Machine-learning estimates, not calculations

Within estimated r²SCAN+rVV10, a Cu3Au(100) [Pm-3m]/Cu2ZnGeTe4(001) [I-4] stack (remark: this method failed a lab check: work of separation) is found to have a work of interfacial separation of 1.9 J m⁻².
a magnesium antimonate (100) [P4_2/mnm]/Ba2ZnAs2(010) [Ibam] stack was studied in estimated r²SCAN+rVV10, where its work of interfacial separation equals 1.17 J m⁻².